Estimates for ideal, clean interfaces

R-3m Bi4Se3(0001) on Pnma Ir3Si4(100) | ML-estimated r²SCAN+rVV10 | ideal work of separation: 1.1 J/m^2
cubic Laves phase MgCu₂(100)/cubic Ge(111) stack | ML-estimated r²SCAN+rVV10 (remark: this method failed a lab check: work of separation) | ideal work of separation: 2.1 J/m^2
tetragonal W₂B(211)/tetragonal PrSF(001) stack | ML-estimated r²SCAN+rVV10 (remark: this method failed a lab check: work of separation) | ideal work of separation: 1.9 J/m^2
orthorhombic YCuS₂(100)/trigonal AgScSe₂(10-10) stack | ML-estimated r²SCAN+rVV10 | ideal work of separation: 0.5 J/m^2
tetragonal TaO₂(100)/tetragonal CuInS₂(103) stack | ML-estimated r²SCAN+rVV10 (remark: this method failed a lab check: work of separation) | ideal work of separation: 1.1 J/m^2
orthorhombic PbBi₂S₄(001)/cubic CsCl(100) stack | ML-estimated r²SCAN+rVV10 | ideal work of separation: 0.3 J/m^2
R-3m RbYS2(10-14) on R-3m RbNdS2(10-14) | ML-estimated r²SCAN+rVV10 | ideal work of separation: 1 J/m^2
orthorhombic BiInO₃(110)/cubic CsPbCl₃(100) stack | ML-estimated r²SCAN+rVV10 | ideal work of separation: 0.5 J/m^2
P6/mmm FeSn(0001) on P63/mmc Ti3AlC2(0001) | ML-estimated r²SCAN+rVV10 | ideal work of separation: 4.1 J/m^2
bct In(001)/CaF2-type NiSi₂(111) stack | ML-estimated r²SCAN+rVV10 | ideal work of separation: 1.4 J/m^2
hexagonal MoC(10-10)/tetragonal BaSrTi₂O₆(110) [perovskite (100)] stack | ML-estimated r²SCAN+rVV10 (remark: this method failed a lab check: work of separation) | ideal work of separation: 1.3 J/m^2
cubic ZrIr₃(100)/orthorhombic PtGe(001) stack | ML-estimated r²SCAN+rVV10 | ideal work of separation: 4.1 J/m^2
Fm-3m Cu(111) on Cmc21 MoP2(021) | ML-estimated r²SCAN+rVV10 | ideal work of separation: 2.8 J/m^2
orthorhombic Cr₃C₂(001)/orthorhombic ZrPtGe(100) stack | ML-estimated r²SCAN+rVV10 | ideal work of separation: 4.1 J/m^2
trigonal Ag₂F(01-11)/orthorhombic NiSi(111) stack | ML-estimated r²SCAN+rVV10 | ideal work of separation: 2.1 J/m^2
cubic ZrN(100)/rhombohedral Bi₄Te₃(01-15) stack | ML-estimated r²SCAN+rVV10 (remark: this method failed a lab check: work of separation) | ideal work of separation: 1.3 J/m^2
orthorhombic Ru₅Si₃(010)/trigonal Pr₂O₂S(0001) stack | ML-estimated r²SCAN+rVV10 (remark: this method failed a lab check: work of separation) | ideal work of separation: 1.4 J/m^2
rutile-type IrO₂(100)/orthorhombic SrSn(010) stack | ML-estimated r²SCAN+rVV10 | ideal work of separation: 2 J/m^2
tetragonal MoSi₂(101)/hexagonal TaSi₂(0001) stack | ML-estimated r²SCAN+rVV10 | ideal work of separation: 3.4 J/m^2
cubic Sc₃InN(110)/rock-salt NbN(100) stack | ML-estimated r²SCAN+rVV10 | ideal work of separation: 2 J/m^2
fcc Cu(100)/monoclinic As₂Te₃(001) stack | ML-estimated r²SCAN+rVV10 (remark: this method failed a lab check: work of separation) | ideal work of separation: 1.6 J/m^2
orthorhombic MoP₂(010)/trigonal Ti₆O(10-10) stack | ML-estimated r²SCAN+rVV10 | ideal work of separation: 5 J/m^2
hexagonal YGa₂(0001)/vacancy-ordered double perovskite Cs₂ZrCl₆(111) stack | ML-estimated r²SCAN+rVV10 (remark: this method failed a lab check: work of separation) | ideal work of separation: 0.6 J/m^2
P42/ncm AuBr(001) on Fm-3m CaF2(110) | ML-estimated r²SCAN+rVV10 | ideal work of separation: 0.2 J/m^2
trigonal Ti₂O(0001)/hexagonal Ru(10-11) stack | ML-estimated r²SCAN+rVV10 | ideal work of separation: 6.5 J/m^2
Mg(0001)/PdCoO₂(01−12) interface | ML-estimated r²SCAN+rVV10 (remark: this method has passed no lab check, and failed one on pairs that react) | ideal work of separation: 2.4 J/m^2
orthorhombic As₂O₅(100)/tetragonal Cu₂HgSiTe₄(001) stack | ML-estimated r²SCAN+rVV10 | ideal work of separation: 1.3 J/m^2
Pm-3n V3Ge(111) on P63/mmc Ta2GaC(0001) | ML-estimated r²SCAN+rVV10 | ideal work of separation: 4.5 J/m^2
tetragonal Ta₅Si₃(110)/cubic FeNi₃(110) stack | ML-estimated r²SCAN+rVV10 | ideal work of separation: 5.2 J/m^2
NaCl-type ThP(100)/zircon-type HfSiO₄(110) stack | ML-estimated r²SCAN+rVV10 (remark: this method failed a lab check: work of separation) | ideal work of separation: 0.9 J/m^2
B32 LiGa(111)/monoclinic NbSb₂(20-1) stack | ML-estimated r²SCAN+rVV10 | ideal work of separation: 1.1 J/m^2
orthorhombic CaTiO₃(010)/kesterite-type Cu₂ZnSnS₄(001) stack | ML-estimated r²SCAN+rVV10 | ideal work of separation: 1.2 J/m^2